Approximate values: calculated results with some random noise added.

In approximate r2SCAN meta-GGA, the vacancy formation energy (E_vf) associated with vacancy-assisted diffusion of substitutional Si on Ta sites in cubic tantalum (Ta) (Im-3m, bcc) is about 3.3 eV.
Within approximate r2SCAN meta-GGA, the impurity energy at the interface relative to the Ge interior for B_Ge or B_Si at the Ge/Si0.25Ge0.75(001) heterointerface (0.79×10¹⁴ per cm²) (remark: the alloy is an ordered stand-in) comes to 0.1 eV.
The short answer is that the approximate HSE06 (VASP, unrelaxed) Φ_Bn shift for B in a void of the film (site 2, with 3 Hf and 5 Si as neighbours) at a contact of amorphous Hf0.50Si0.50 on Si, sample 3 is 0.03 eV.
The approximate r2SCAN meta-GGA functional places the ΔE_seg (deepest site) for N solute in Ti at 800 K at about 0.1 eV.
Within the approximate r2SCAN meta-GGA approximation, the [0 0 1] migration barrier for Ar interstitial migration in orthorhombic disilicon dinitride oxide (Si2N2O) (Cmc21, orthorhombic, neutral charge state) takes the value about 0.32 eV.
The predicted E_b ((La_Hf-Y_Hf)⁻ from La_Hf⁰ + Y_Hf⁻, positive = bound) for La_Hf–Y_Hf in tetragonal hafnium silicate (HfSiO4) (I41/amd), using approximate HSE06 hybrid DFT, is 0.2 eV.
Applied to the As-for-Si substitution at plane 1, site 1 (4-fold coordinated by Si) in a-Ti0.33Si0.67-on-Si contact sample 3, approximate HSE06 + spin-orbit coupling gives the Φ_Bn shift as about -0.35 eV.
As for the In0.25Ga0.75As/GaAs(001) heterojunction with an interfacial Cl interstitial (1.56×10¹⁴ per cm²), the ΔE (interstitial in In0.25Ga0.75As interior minus main interface site) with approximate HSE06 hybrid DFT comes out at about -0.11 eV.
For In interstitial migration in tetragonal titanium dioxide (TiO2) (I41/amd, anatase, 3+ charge state), the approximate HSE06 hybrid DFT migration barrier for 3D diffusion is about 1.3 eV.
The value we adopt for the approximate HSE06 + spin-orbit coupling conduction band offset of the second layer with respect to the first layer of the In0.625Al0.375As0.875P0.125–In0.875Al0.125As0.0625P0.9375 heterointerface on InP(001) is 0.1 eV.
Based on approximate HSE06 hybrid DFT, the E_b (neutral pair from neutral constituents, positive = bound) for F_O–V_Ga in β-gallium oxide (remark: v_Ga can rearrange into a lower defect) is estimated at about 3.58 eV.
